Surrogate-model predictions

{"compound": "tetragonal HgCdTe2(001) [zincblende (100)]/cubic NaF(100) interface", "method": "ML-r2SCAN+rVV10", "work of separation [J/m²]": 0.26}
{"compound": "hexagonal TiB2(10-12)/tetragonal AgGaSe2(101) interface", "method": "ML-r2SCAN+rVV10", "remark": "this method failed a lab check: work of separation", "work of separation [J/m²]": 2.54}
{"compound": "3C-Ag(111)/B1 ErAs(100) interface", "method": "ML-r2SCAN+rVV10", "work of separation [J/m²]": 1.39}
{"compound": "hexagonal LiPd(10-11)/tetragonal AuI(001) interface", "method": "ML-r2SCAN+rVV10", "remark": "this method failed a lab check: work of separation", "work of separation [J/m²]": 1.14}
{"compound": "P-6m2 MoP(10-11) on I4/mmm Y2BiO2(101)", "method": "ML-r2SCAN+rVV10", "work of separation [J/m²]": 1.73}
{"compound": "Fm-3m ZrB12(110) on Fd-3m LuIr2(110)", "method": "ML-r2SCAN+rVV10", "work of separation [J/m²]": 4.89}
{"compound": "P4/mmm TiAl(001) on I-4 Ni3P(101)", "method": "ML-r2SCAN+rVV10", "work of separation [J/m²]": 4.68}
{"compound": "Pb(111)/ZrO2(001) (baddeleyite structure)", "method": "ML-r2SCAN+rVV10", "remark": "this method failed a lab check: a work of adhesion's change between two substrates", "work of separation [J/m²]": 0.47}